ZnMoNi2 [P4/mmm]
functional: ML-r2SCAN
real part ε_1 of the complex permittivity for 633 nm light: -3.7

La6Mg2Sc2GaAu [P4/mbm]
functional: ML-r2SCAN
real part ε_1 of the complex permittivity for 633 nm light: -8.1

HfNbInSe5 [P4/mmm]
functional: ML-r²SCAN+rVV10
real part ε_1 of the complex permittivity for 633 nm light: 5.6

Ac4LuScP8 [Imma]
functional: ML-r²SCAN+rVV10
real part ε_1 of the complex permittivity for 633 nm light: 7.2

ScY5Ga6 [Immm]
functional: ML-r2SCAN
real part ε_1 of the complex permittivity for 633 nm light: -2.7

NiCoGe [P4/nmm]
functional: ML-r2SCAN
real part ε_1 of the complex permittivity for 633 nm light: -0.3

Ra2FeZnO6 [R-3]
functional: ML-r²SCAN+U
real part ε_1 of the complex permittivity for 633 nm light: 4.4

CaPtNiZn [I4/mmm]
functional: ML-r2SCAN
real part ε_1 of the complex permittivity for 633 nm light: -6.4

SrBi [Cmcm]
functional: ML-r2SCAN
real part ε_1 of the complex permittivity for 633 nm light: 12.0

Zr6Sc3NbAl6 [P-4m2]
functional: ML-r2SCAN
real part ε_1 of the complex permittivity for 633 nm light: -0.8

PrCoGa [Pnma]
functional: ML-r2SCAN
real part ε_1 of the complex permittivity for 633 nm light: 3.0

Sc3Mn6Al30Co2Pd3 [P1]
functional: ML-r2SCAN
real part ε_1 of the complex permittivity for 633 nm light: 5.0